These calculated values have been blurred a little, so none is exact.

The table lists the approximate r2SCAN+rVV10 with HSE06 band edges p-type Schottky barrier height for Pm-3m ScPt(110) on C2/c Ta2O5(110) (remark: this method failed a lab check: a barrier's change between two metals on one substrate) as 4.0 eV.
The value we adopt for the approximate r2SCAN with HSE06 band edges p-type Schottky barrier height of PdCoO2 deposited on Si(110) (remark: this method failed its lab check) is 1.27 eV.
The p-type Schottky barrier height that approximate r2SCAN+rVV10 with HSE06 band edges assigns to hexagonal WB2(0001) on monoclinic ZrSe3(001) (remark: this method failed a lab check: a barrier's change between two metals on one substrate) is about 0.87 eV.
Approximate r2SCAN with HSE06 band edges p-type Schottky barrier height for Ta2Co deposited on Ge(110) (remark: this method failed its lab check): about 0.44 eV.
Evaluating the p-type Schottky barrier height for orthorhombic SrRuO3(010) on tetragonal Hg2GeSe4(001) (remark: this method failed a lab check: a barrier's change between two metals on one substrate) with approximate r2SCAN+rVV10 with HSE06 band edges gives 1.3 eV.
Going by approximate r2SCAN with HSE06 band edges, the p-type Schottky barrier height for NiSi deposited on AlN(10-10) (remark: this method failed its lab check) should be about 2.84 eV.
For Y5Si3 deposited on Si(001), with La segregated at the interface (remark: this method failed its lab check), the approximate r2SCAN with HSE06 band edges p-type Schottky barrier height is 1.01 eV.
What does approximate r2SCAN with HSE06 band edges give for the p-type Schottky barrier height of Zr2Si on Si(001), with segregated N (remark: this method failed its lab check)? about 0.9 eV.
We report the approximate r2SCAN+rVV10 with HSE06 band edges p-type Schottky barrier height for orthorhombic PtGe(101) on rhombohedral InGaZnO4(11-20) (remark: this method failed a lab check: a barrier's change between two metals on one substrate) as 3.12 eV.
Method: approximate r2SCAN with HSE06 band edges; property: p-type Schottky barrier height; structure: TaIr3 deposited on AlGaN2(0001) (remark: this method failed its lab check); value: 1.8 eV.
This section concerns cubic PdCu3(110) on orthorhombic GeS(001) (remark: this method failed a lab check: a barrier's change between two metals on one substrate), whose p-type Schottky barrier height in approximate r2SCAN+rVV10 with HSE06 band edges is about 0.3 eV.
With the approximate r2SCAN with HSE06 band edges functional, the p-type Schottky barrier height for LaSi2 deposited on SiGe(001) works out to about 0.50 eV.
Note on monoclinic Ta2Se3(10-1) on orthorhombic SrCaSi(100) (remark: this method failed a lab check: a barrier's change between two metals on one substrate): p-type Schottky barrier height with approximate r2SCAN+rVV10 with HSE06 band edges is 0.02 eV.
Within approximate r2SCAN+rVV10 with HSE06 band edges, the p-type Schottky barrier height for tetragonal Pd4S(100) on tetragonal InGaP2(112) [zincblende (110)] (remark: this method failed a lab check: a barrier's change between two metals on one substrate) comes to 0.7 eV.
